Within ML-r²SCAN+D4, Hg$_{3}$Nb$_{2}$Li$_{6}$H$_{4}$O$_{13}$ [P$\bar{1}$] (remark: without LO-TO splitting) is found to have an ω$_{max}$(Γ) of 3285 cm⁻¹.

Within ML-r²SCAN, C$_{7}$H$_{10}$O$_{6}$ [P2$_{1}$] (remark: without LO-TO splitting) is found to have an ω$_{max}$(Γ) of 3288 cm⁻¹.

Al4Ga6O15 [R3] was studied in ML-r²SCAN (remark: without LO-TO splitting), where its ω$_{max}$(Γ) equals 815 cm⁻¹.

NbInTe$_{5}$ [P2$_{1}$/m] was studied in ML-r²SCAN+rVV10 (remark: without LO-TO splitting), where its ω$_{max}$(Γ) equals 222 cm⁻¹.

Within ML-r²SCAN, RuAgF$_{7}$ [P2$_{1}$/c] (remark: without LO-TO splitting) is found to have an ω$_{max}$(Γ) of 707 cm⁻¹.

TaBiLi$_{2}$O$_{6}$ [P2/c] was studied in ML-r²SCAN (remark: without LO-TO splitting), where its ω$_{max}$(Γ) equals 787 cm⁻¹.

Within ML-r²SCAN+rVV10, Pb$_{2}$Ag$_{2}$TlLiBr$_{8}$ [P1] (remark: without LO-TO splitting) is found to have an ω$_{max}$(Γ) of 243 cm⁻¹.

Within ML-r²SCAN+rVV10, Fr4OBr2 [I4/mmm] (remark: without LO-TO splitting) is found to have an ω$_{max}$(Γ) of 229 cm⁻¹.

Within ML-r²SCAN, Sc8S [P-62m] (remark: without LO-TO splitting) is found to have an ω$_{max}$(Γ) of 284 cm⁻¹.

Within ML-r²SCAN+rVV10, AlLuZnTe$_{4}$ [I$\bar{4}$] (remark: without LO-TO splitting) is found to have an ω$_{max}$(Γ) of 307 cm⁻¹.

Within ML-r²SCANh, Mn$_{2}$MgSe$_{3}$ [P6$_{3}$/mcm] (remark: without LO-TO splitting) is found to have an ω$_{max}$(Γ) of 274 cm⁻¹.

NiSe [R-3m] was studied in ML-r²SCAN+rVV10 (remark: without LO-TO splitting), where its ω$_{max}$(Γ) equals 275 cm⁻¹.

half-Heusler IrZrSb was studied in ML-r²SCAN (remark: without LO-TO splitting), where its ω$_{max}$(Γ) equals 199 cm⁻¹.

BaIn2B2 [R-3m] was studied in ML-r²SCAN+rVV10 (remark: without LO-TO splitting), where its ω$_{max}$(Γ) equals 880 cm⁻¹.

Within ML-r²SCAN, NbLi$_{3}$O$_{4}$ [Pmn2$_{1}$] (remark: without LO-TO splitting) is found to have an ω$_{max}$(Γ) of 814 cm⁻¹.

Within ML-r²SCAN+rVV10, Fe$_{2}$TlTe$_{3}$ [Cmcm] (remark: without LO-TO splitting) is found to have an ω$_{max}$(Γ) of 250 cm⁻¹.